Sr2MgSb2 (#36) was studied in ML-r2SCAN+rVV10 (remark: without LO-TO splitting), where its highest phonon wavenumber at q = 0 (without LO–TO splitting) equals 247 cm^-1.
CaBe3O4 (#40) was studied in ML-DFT-r2SCAN (remark: without LO-TO splitting), where its highest phonon wavenumber at q = 0 (without LO–TO splitting) equals 986 cm^-1.
Li2ThO3 (#167) was studied in ML-DFT-HSE06 (remark: without LO-TO splitting), where its highest phonon wavenumber at q = 0 (without LO–TO splitting) equals 661 cm^-1.
Ca5Ga6Po14Pt2O46 (#2) was studied in ML-DFT-r2SCAN (remark: without LO-TO splitting), where its highest phonon wavenumber at q = 0 (without LO–TO splitting) equals 730 cm^-1.
LiAlGe2As4 (#82) was studied in ML-r2SCANh (remark: without LO-TO splitting), where its highest phonon wavenumber at q = 0 (without LO–TO splitting) equals 400 cm^-1.
Within ML-r2SCAN+rVV10, IrRu2Se3S3 (#121) (remark: without LO-TO splitting) is found to have a highest phonon wavenumber at q = 0 (without LO–TO splitting) of 395 cm^-1.
CaLu2Sb2(PO4)6 (R-3) was studied in ML-r2SCAN+U (remark: without LO-TO splitting), where its highest phonon wavenumber at q = 0 (without LO–TO splitting) equals 1267 cm^-1.
CuHg2BS4 (I-4) was studied in ML-DFT-r2SCAN (remark: without LO-TO splitting), where its highest phonon wavenumber at q = 0 (without LO–TO splitting) equals 582 cm^-1.
Within ML-r2SCAN+rVV10, PbFCl-type lead fluoroiodide (remark: without LO-TO splitting) is found to have a highest phonon wavenumber at q = 0 (without LO–TO splitting) of 260 cm^-1.
Within ML-DFT-r2SCAN, LiGaTe2 (lithium gallium telluride) (#166) (remark: without LO-TO splitting) is found to have a highest phonon wavenumber at q = 0 (without LO–TO splitting) of 238 cm^-1.
Zn2W3O8 (#186) was studied in ML-r2SCAN+U (remark: without LO-TO splitting), where its highest phonon wavenumber at q = 0 (without LO–TO splitting) equals 848 cm^-1.
CsK6RbZn2Bi4 (#1) was studied in ML-r2SCAN+rVV10 (remark: without LO-TO splitting), where its highest phonon wavenumber at q = 0 (without LO–TO splitting) equals 228 cm^-1.
Within ML-r2SCAN+rVV10, Te3Pt2SCl12 (#8) (remark: without LO-TO splitting) is found to have a highest phonon wavenumber at q = 0 (without LO–TO splitting) of 412 cm^-1.
Within ML-DFT-r2SCAN, Sr3Al2Ge2 (#71) (remark: without LO-TO splitting) is found to have a highest phonon wavenumber at q = 0 (without LO–TO splitting) of 370 cm^-1.
Ti7RuO16 (Immm) was studied in ML-DFT-r2SCAN (remark: without LO-TO splitting), where its highest phonon wavenumber at q = 0 (without LO–TO splitting) equals 808 cm^-1.
Within ML-r2SCANh, La3GaOS5 (#5) (remark: without LO-TO splitting) is found to have a highest phonon wavenumber at q = 0 (without LO–TO splitting) of 458 cm^-1.